Estimates, from a fitted model

Columns: ML-estimated formation enthalpy per atom [eV per atom]; ML-estimated bulk modulus K [GPa]; ML-estimated thermal conductivity [W/(m K)]; ML-estimated linear thermal expansion coefficient [ppm/K]
BaPtF6 (barium hexafluoroplatinate(IV)), -2.6 42 1.20 20.6
tetragonal S3Se (space group P-421c), -0.01 10 1.99 30.7
Y3Zr3TaO13, -3.8 160 1.60 8.2
hexagonal K3CrO (space group P63/mmc), -0.74 17 1.70 32.1
Ta0.97W0.03, -0.02 200 46.6 6.6
Ba3TeSe2, -2.2 38 3.29 14.0
HfO, -2.8 230 12.6 7.5
tetragonal Fe1.01Se0.99S0.01 (space group P4/nmm), -0.36 30 4.71 16.3
Ga2InLiC2O9, -1.9 100 2.50 12.1
GaSeCl7, -0.8 9 0.98 30.7
Rb2Fe4O7, -1.8 80 4.22 12.5
TbBrO, -3.3 48 3.14 17.3
Cd2Ge, 0.01 59 12.1 18.5
K3Ga9Si2Ni2, -0.29 52 23.3 19.0
AgSe2, -0.08 56 5.9 15.4
CoTeH2O5, -1.2 79 3.04 14.6